Estimated by a model fitted to DFT

[surrogate r2SCAN meta-GGA] wurtzite AlN, interstitial Ti (Ti_i) diffusion, triply positive: migration barrier = 2.09 eV